# Estimates from a network trained on simulations for materials that may not exist (not calculations)

At the ML-HSE06 on a learned potential's paths level, migration of the B interstitial in Sr3(BO3)P (space group P63/mmc) (ion charge: 2, path: the easiest) shows a migration barrier of 1.2 eV.
According to ML-HSE06 on a learned potential's paths, Sr vacancy diffusion in SrZnIn4P6 (space group P21/m) (ion charge: 2, path: the easiest) has a migration barrier of 1.8 eV.